All results below come from a machine-learned surrogate that estimates what the named method would give; none is a calculation or measurement. Some random noise has been added.

In ML-predicted r2SCAN, the bulk-to-interface transfer energy (dopant energy at the best interface site minus that in the semiconductor) associated with the Na_i defect at the buried interface of C49-TiSi2-covered SiGe(110) (remark: an idealized interface) is -1.48 eV.
With exchange and correlation described by ML-predicted HSE06, the association energy (energy released on pairing, with all species neutral) for the Pd_Ga substitutional defect directly beside a single Zr interstitial in GaAs (F-43m) is 1.64 eV.
Density functional theory with ML-predicted r2SCAN puts the bulk-to-interface transfer energy (dopant energy at the best interface site minus that in the semiconductor) for the vanadium interstitial at the boundary between Si(110) and a film of V3Ge (remark: an idealized interface) at -2.94 eV.
Applied to the nearest-neighbour configuration of one F atom in place of a host Si atom and S on the Ge sublattice in SiGe, ordered as zinc blende (the real alloy is random), ML-predicted HSE06 gives the pair binding energy (neutral charge states, negative if unbound) as 2.92 eV.
For the nearest-neighbour configuration of one Na atom in an interstitial position and interstitial Cr in litharge-type SnO (remark: all defects neutral), ML-predicted HSE06 gives the defect-defect binding energy as 0.86 eV.
Using ML-predicted r2SCAN, we find that the segregation energy (negative when the best interface site is more stable than a site inside the semiconductor) for the Y5Sn3 (relaxed from COD 1527516)/Si(001) heterointerface hosting interstitial H (remark: an idealized interface) is -1.4 eV.
The ML-predicted r2SCAN prediction for the energy of segregation (dopant at the optimal interface site minus dopant in the semiconductor) of an extra Pt atom between lattice sites at the junction of amorphous Al0.8Y0.2O1.5 and Ge(001) (remark: an idealized interface; a learned potential made the glass) is about -1.02 eV.
Within the ML-predicted HSE06 approximation, the binding energy of the added interstitial for a single H interstitial bound to a vacancy decorated with one B on adjacent substitutional sites in Si (remark: all defects neutral) takes the value about 2.7 eV.
According to ML-predicted HSE06, the defect-pair binding energy for Na at a site normally held by Ge paired with one Ru atom in an interstitial position at nearest-neighbour distance in SiGe (remark: all defects neutral) equals 2.9 eV.
Using ML-predicted r2SCAN, we find that the relaxed work of separation for the W(110)/Fe2P-type Pd2Si(11-21) stack with 7.5 F atoms per square nanometre between the layers (remark: not checked against measurements) is 0.7 J/m².
The work of separation (relaxed, with the impurity staying on whichever surface gives the lower energy) obtained with ML-predicted r2SCAN+rVV10 for CuAu(101) on rhombohedral perovskite-type LaAlO3(10-10) with Cr at a dose of 2.9e14 cm^-2 trapped beneath the film (remark: this method failed a lab check: a work of adhesion's change between two substrates) is about 1.0 J/m2.
Checked the ML-predicted r2SCAN work of separation (relaxed, with the impurity staying on whichever surface gives the lower energy) for RuAl(110) on Mg-ended cubic perovskite-type KMgF3(001) with Cl at a coverage of 0.44 ML between them (remark: not checked against measurements) and got 0.22 J/m2.
For the pairing energy (isolated neutral defects minus neutral pair, positive if bound) for Fe at an interstitial site paired with a single S atom replacing O at nearest-neighbour distance in Cu2O, the ML-predicted HSE06 value is 0.10 eV.
What does ML-predicted HSE06 give for the stepwise interstitial binding energy of the defect in Ge made by adding the Mo interstitial to a monovacancy with one N substituted in its first shell (remark: all defects neutral)? 4.5 eV.
With exchange and correlation described by ML-predicted r2SCAN, the relaxed work of separation (cost per unit area of detaching the film, with the impurity on the more favourable face) for Pd(111) on tetragonal zirconia-type ZrO2(101) with a sheet density of 8.8e14 B atoms per cm² trapped beneath the film (remark: not checked against measurements) is 0.66 J/m².
